Neural-network predictions (not calculations).

| formula | space group | case | functional | remark | result |
|---|---|---|---|---|---|
| Zr48Nb24Fe18N10 glass | - | - | ML-r2SCAN meta-GGA | a learned potential made the glass | density (d) 7.15 g cm⁻³ |
| Rh(001)/LaAlO3(10−10) (rhombohedral perovskite structure) interface | - | - | ML-r2SCAN+rVV10 with HSE06 band edges | - | Schottky barrier height for electrons 2.40 eV |
| InxGa1−xAs (x = 0.9375)/GaAs1−xSbx (x = 0.125) heterojunction, strained to Al0.625Ga0.375P (001) | - | - | ML-HSE06 with spin–orbit coupling | this method failed a lab check | conduction band step from In0.9375Ga0.0625As to GaAs0.875Sb0.125 0.71 eV |
| Te61Ge19Se14Si6 glass | - | - | ML-r2SCAN+D3 | a learned potential made the glass | predicted E_gap (excl. tail states) 1.07 eV |
| Se1 Te2 Y2 | R-3m, #166 | Te_Se, defect formation energy minimized over growth conditions | ML-r2SCAN+rVV10 with HSE06 band edges | further charges may be stable | formation energy with the Fermi level at midgap 0.01 eV |
| Al1 Ni4 Sc2 Si1 | Amm2, #38 | - | ML-r2SCAN meta-GGA | - | plasma frequency 3.78 eV |
| Ra5 S6 | P2/m, #10 | - | ML-r2SCAN meta-GGA | without LO-TO splitting | highest Γ-point phonon frequency 325 cm⁻¹ |
| Ga1 Ir1 Pt6 | I-4m2, #119 | - | ML-r2SCAN meta-GGA | - | heat of formation -0.18 eV atom⁻¹ |
| Ti3Ir contact on CdS(0001) | - | - | ML-r2SCAN meta-GGA | - | interfacial energy γ -0.95 J m-2 |
| Er5Si3 on InGaP2(110) | - | - | ML-r2SCAN meta-GGA | - | interfacial energy γ -1.06 J m-2 |
| Ga6 Mg3 Pt10 Sr1 Zn11 | P4/mmm, #123 | - | ML-r2SCAN, quasi-harmonic to first order | - | average linear CTE at 300 K (r2SCAN) 13.9 10⁻⁶/K |
| Hg1 Ir1 Y1 | P-62m, #189 | interchange of one Hg atom and one Y atom, charge: 0 | ML-r2SCAN meta-GGA | - | close anti-site pair energy 1.64 eV |
| O6 Sc3 Y1 | P2_1/m, #11 | F_O | ML-HSE06 hybrid DFT | further charges may be stable | trap level E_t − E_v (0/+) 4.29 eV |
| amorphous P55Ag24Zn21 oxide | - | - | ML-r2SCAN+rVV10 | a learned potential made the glass | Young's modulus E 52.4 GPa |
| C14H9Cl2N3O3Se | P-1, #2 | - | ML-r2SCAN+rVV10 | - | electron effective mass 6.8 m0 |
| Be1 Ca1 Se2 (120) | Pna2_1, #33 | - | ML-r2SCAN+rVV10 | - | surface energy 0.55 J m-2 |